Estimated by a model fitted to DFT

According to estimated HSE06, O substituting for C paired with a Cr atom at an interstitial site in C (Fd-3m) has a complex binding energy with E_F at the conduction band's bottom of 4.97 eV. At the estimated HSE06 level, the nearest-neighbour configuration of an extra Li atom between lattice sites and the Nb-on-Hf substitution in monoclinic HfO2 (remark: shallow levels aren't counted) shows a +2/+1 charge-state transition energy above the VBM of 3.48 eV. According to estimated HSE06, the nearest-neighbour pair of one Ca atom in place of a host Si atom and Ga occupying one N site in β-Si3N4 (remark: shallow levels aren't counted) has a +3/+2 level relative to the VBM of 0.61 eV. At the ML-estimated HSE06 level, the Na_Si-C_i pair in sinoite (Si2N2O) (remark: shallow levels aren't counted) shows a ε(-2/-3) referenced to the valence band edge of 4.77 eV. At the estimated HSE06 level, the 0 state of Zr_B–V_B pair in BAs (F-43m) (zinc-blende) shows a migration barrier of 4.25 eV. At the ML-DFT-HSE06 level, Sn on Y's site next to interstitial vanadium (V, which isn't a vacancy) in cubic Y2O3 (Ia-3) shows a binding energy (positive if they attract) (Sn_Y(-1) + vanadium_i(0) → Sn_Y–vanadium_i(-1)) of 1.14 eV. At the estimated HSE06 level, F substituting for O in the first coordination shell of Re substituting for Zn in wurtzite ZnO shows a Fermi-level-dependent binding energy at mid-gap of -1.28 eV. At the surrogate r2SCAN level, Co migration by the interstitial mechanism in AlAs (F-43m) (zinc-blende, charge +1) shows a kinetic barrier to long-range diffusion of 0.64 eV. According to surrogate HSE06, F on O's site next to Fe on Zr's site in HfZrO4 (Pc) (an ordered alloy) has a complex binding energy, F_O(+1) + Fe_Zr(+1) → F_O–Fe_Zr(+2) of -0.05 eV. According to estimated HSE06, a Cl_N substitution beside arsenic replacing a gallium atom in wurtzite GaN has a charge-neutral pair binding energy of 1.16 eV. According to ML-estimated HSE06, the In_Zr-Lu_Zr pair in monoclinic ZrO2 has a reaction energy gain for In_Zr(0) + Lu_Zr(0) → In_Zr–Lu_Zr(0) of 1.11 eV. According to ML-r2SCAN, Co on interstitial sites with charge +3 in crystalline InGaZnO4, with Ga and Zn ordered in rows has an energy barrier for diffusion (excluding formation) of 1.17 eV. At the surrogate HSE06 level, one Mg atom in place of a host Ga atom paired with the Ca_Ga substitutional defect at nearest-neighbour distance in beta-Ga2O3 (C2/m) (remark: shallow levels aren't counted) shows a ε(+1/0) referenced to the valence band edge of 0.62 eV. At the ML-estimated HSE06 level, the Cl_O-Na_Al pair in α-Al2O3 (remark: shallow levels aren't counted) shows a ε(0/-1) referenced to the valence band edge of 1.35 eV. According to ML-predicted HSE06, a nearest-neighbor pair of calcium replacing a magnesium atom and carbon substituting for magnesium in rock-salt MgO has a binding energy for E_F pinned at the conduction band's bottom of 0.89 eV. According to surrogate HSE06, the 1NN complex of a single N atom replacing O with Ag substituting for Ge in tetragonal GeO2 has a binding energy (positive if they attract) (Ag_Ge(-2) + N_O(0) → Ag_Ge–N_O(-2)) of 0.48 eV. According to surrogate HSE06, a nearest-neighbor pair of zinc substituting for aluminum and arsenic at a nitrogen site in wurtzite AlN has a pair binding energy at total charge -1 of 0.24 eV. At the surrogate HSE06 level, the Ge-on-C substitution and P occupying one C site side by side in 4H-SiC shows a binding energy when E_F lies at the conduction band's bottom of -0.13 eV. At the ML-predicted r2SCAN level, Hf migration by the interstitial mechanism in ZrSiO4 (I41/amd) (zircon-type, charge +4) shows a migration barrier of 1.13 eV. According to ML-estimated HSE06, N on P's site next to interstitial Co in zinc-blende GaP (F-43m) has a binding energy (Fermi level at the conduction band's bottom) of 0.49 eV. At the ML-predicted HSE06 level, Br on the O sublattice directly beside the Nb_Be substitutional defect in wurtzite BeO shows a charge-conserving binding energy for Br_O(-1) + Nb_Be(-2) → Br_O–Nb_Be(-3) of 1.77 eV. According to ML-HSE06, a F interstitial beside a Ca atom occupying a Sn site in rutile SnO2 has a reaction energy gain for Ca_Sn(-2) + F_i(-1) → Ca_Sn–F_i(-3) of -0.31 eV. According to ML-predicted HSE06, a complex of an Al_W substitution and interstitial F in bulk 2H-WSe2 (remark: shallow levels aren't counted) has a 0/-1 level below the conduction band minimum of 1.33 eV. According to estimated HSE06, the In_Al-Fe_i complex in rhombohedral LaAlO3 has a binding energy (positive if they attract) (Fermi level at mid-gap) of 0.11 eV. According to ML-estimated HSE06, an extra H atom between lattice sites and Sb at a site normally held by Si on neighbouring sites in α-quartz SiO2 has an equilibrium binding energy at the conduction band's bottom of -0.19 eV. According to surrogate HSE06, potassium on the gallium site paired with an iron atom at an interstitial site in zinc-blende GaAs (F-43m) has a binding energy, neutral complex from neutral partners of 1.11 eV. According to ML-HSE06, a Ba_Sr substitution next to substitutional Te on the O sublattice in tetragonal SrTiO3 has a binding energy (positive if they attract) (Ba_Sr(0) + Te_O(+4) → Ba_Sr–Te_O(+4)) of -0.01 eV. At the ML-HSE06 level, the 1NN complex of the Bi-on-Si substitution with a single Fe interstitial in diamond cubic Si (Fd-3m) shows a binding energy for all-neutral constituents of 0.09 eV. According to ML-HSE06, a F atom occupying a S site paired with interstitial Mn in molybdenite (MoS2) (P63/mmc) (remark: shallow levels aren't counted) has a +2/+1 level relative to the VBM of 0.34 eV. At the surrogate r2SCAN level, migration of interstitial phosphorus in Cu2O (Pn-3m) (cuprite, charge +1) shows an energy barrier for diffusion (excluding formation) of 0.86 eV. According to estimated HSE06, Nb on Ti's site next to interstitial Co in anatase TiO2 (remark: shallow levels aren't counted) has a ε(+3/+2) referenced to the valence band edge of 2.64 eV. At the ML-HSE06 level, a vacant In site beside a Fe_In substitution in bixbyite In2O3 (Ia-3) shows a defect-pair binding energy for Fe_In(0) + v_In(+1) → Fe_In–v_In(+1) of 0.44 eV.